Neural-network predictions for real and hypothetical materials.

Sr3Se2I2 (space group Pmn21); ML-r2SCAN+rVV10 (remark: without LO-TO splitting); maximum zone-center phonon frequency (no LO-TO splitting) 171 1/cm
(130) BaCu₄Te₂ surface (space group Cmmm); ML-DFT-PBEsol; E_surf 0.44 J m⁻²